Rough figures, taken from calculations and perturbed at random

[approximate HSE06 hybrid DFT] cubic In2O3, pair made of Al incorporated on the In sublattice and Mg incorporated on the In sublattice (Al_In–Mg_In): Eb for Fermi energy at mid-gap (energy released on pairing) = 0.33 eV
[approximate HSE06 hybrid DFT] monoclinic ZrO2 [P21/c], C on O's site next to Y on Zr's site (remark: the host may rearrange around C_O(+4)): Eb for C_O^4+ + Y_Zr^1- ⇌ (C_O-Y_Zr)^3+ (energy released on pairing) = 1.46 eV
[approximate HSE06 hybrid DFT] cubic O3Sc2, pair made of Si incorporated on the Sc sublattice and Si incorporated on the Sc sublattice (Si_Sc–Si_Sc): Eb for Si_Sc^1- + Si_Sc^1+ ⇌ (Si_Sc-Si_Sc)^0 (energy released on pairing) = 0.98 eV
[approximate HSE06 hybrid DFT] zinc-blende ZnS [F-43m], Na on Zn's site next to Na on Zn's site: Eb for Fermi energy at the valence band edge (energy released on pairing) = 1.97 eV
[approximate HSE06 hybrid DFT] diamond cubic Si [Fd-3m], Al on Si's site next to As on Si's site: Eb for neutral pair from neutral constituents (energy released on pairing) = 1.49 eV
[approximate HSE06 hybrid DFT] 4H-CSi [P63mc, No. 186], pair made of a C-on-Si antisite defect and interstitial N (C_Si–N_i) (remark: C_Si–N_i(-1) can rearrange into a lower defect; C_Si–N_i can rearrange into a lower defect; N_i can rearrange into a lower defect): Eb for C_Si^0 + N_i^1- ⇌ (C_Si-N_i)^1- (energy released on pairing) = 1.46 eV
[approximate HSE06 hybrid DFT] wurtzite GaN, pair made of a Ga monovacancy and interstitial F (V_Ga–F_i) (remark: v_Ga–F_i can rearrange into a lower defect; F_i can rearrange into a lower defect): Eb for V_Ga^0 + F_i^1+ ⇌ (V_Ga-F_i)^1+ (energy released on pairing) = 3.49 eV
[approximate HSE06 hybrid DFT] wurtzite OZn [P63mc, No. 186], pair made of Al incorporated on the Zn sublattice and Cu incorporated on the Zn sublattice (Al_Zn–Cu_Zn): Eb for neutral pair from neutral constituents (energy released on pairing) = -0.09 eV
[approximate HSE06 hybrid DFT] monoclinic HfO2 [P21/c, No. 14], pair made of Ba incorporated on the Hf sublattice and F incorporated on the O sublattice (Ba_Hf–F_O): Eb for Ba_Hf^2- + F_O^1- ⇌ (Ba_Hf-F_O)^3- (energy released on pairing) = 1.23 eV
[approximate HSE06 hybrid DFT] cubic Y2O3 [Ia-3], Si on Y's site next to a vacancy of O: Eb for Si_Y^1+ + V_O^1+ ⇌ (Si_Y-V_O)^2+ (energy released on pairing) = 0.9 eV
[approximate HSE06 hybrid DFT] diamond (C), pair made of Al at a substitutional site and B at a substitutional site (Al_C–B_C): Eb for Al_C^1- + B_C^1- ⇌ (Al_C-B_C)^2- (energy released on pairing) = -3.51 eV
[approximate HSE06 hybrid DFT] α-quartz O2Si [P3221, No. 154], pair made of Mg incorporated on the Si sublattice and Sn incorporated on the Si sublattice (Mg_Si–Sn_Si) (remark: the host may rearrange around Mg_Si–Sn_Si(0); the host may rearrange around Mg_Si(0)): Eb for neutral pair from neutral constituents (energy released on pairing) = 1.39 eV